Take the ML-estimated band-gap energy of Sr3As3ClO10 (space group Pca2_1) to be 3.41 eV.